Estimates, from a fitted model

Each compound, then its ML-estimated lattice constant c [ångströms]
Ta2B2Ga (space group I4/mmm, No. 139): 7.9
SrYC4N7 (space group P63mc, No. 186): 10.1
FeInO (space group P-62m, No. 189): 5.6
KGe9Ni2 (space group P6/mmm, No. 191): 8.2
Ni13Er3Ge2 (space group P6/mmm, No. 191): 7.7
Cr0.11V0.89O2 (space group P42/mnm, No. 136): 4.33
Nb5.6Mo1.4Ni6 (space group R-3m, No. 166): 12.0
Ag2Al9Tb (space group P63/mmc, No. 194): 11.9
divanadium nitride (space group P63/mmc, No. 194): 5.7
Fe2Tb2CaO7 (space group P42/mnm, No. 136): 10.6
ZnGeH6 (space group R-3, No. 148): 11.1
Er2Sr3O5H2 (space group I4/mmm, No. 139): 17.1
Sr3YB3O9 (space group P63cm, No. 185): 10.4
FeGdSbO (space group P4/nmm, No. 129): 8.7
V6ScP6 (space group P6/mmm, No. 191): 5.1
Ti2Al0.07Cu0.93N (space group P63/mmc, No. 194): 13.9
Ni0.2Li1.8BH6N (space group R-3): 10.0
NiEuSrF6 (space group P-31c, No. 163): 9.1
InSr2 (space group P63/mmc, No. 194): 12.1
In5CoNd (space group P4/mmm, No. 123): 7.3
Fe2O2Se (space group P-3m1): 8.5
W2InAl (space group P63/mmc, No. 194): 9.1
LaGeMo (space group P4/nmm, No. 129): 7.9
Rb3GaP2O8 (space group P-3): 8.5